Estimates, from a fitted model

For each compound: ML-estimated Debye characteristic temperature [kelvin]; ML-estimated bulk modulus [GPa]
FeKP: 296, 34.5
Mo5Si2.69P0.31: 508, 245
Ta2V2.59P1.41: 406, 226
Ca2Pd2Ni: 260, 81
Sc3In4Cu4: 305, 87
BaNi9Sn4: 280, 121
LaO13: 242, 20.1
In4S3: 225, 34.1
Cr3GeO: 402, 139
LaNi2P1.79Ge0.21 (I4/mmm, no. 139): 412, 118
Sr0.93Fe0.07Al2O4: 499, 100
Zr2PC: 553, 181
Ti4Te2O: 281, 79
Sb0.08Al0.92: 386, 73
AgAs2Y: 280, 85
Zr2Ni0.8Cu0.2: 220, 110
Mg2GaAgSe4: 226, 53
LuGe6W6 (P6/mmm, no. 191): 401, 210
Mn3Cu3As2P: 290, 85
LaRh4As12: 347, 128
Sm3TiTl9Zn: 152, 59
CrSnS3: 272, 46.2
AlInB: 334, 89
Na2SnMnS4: 241, 34.7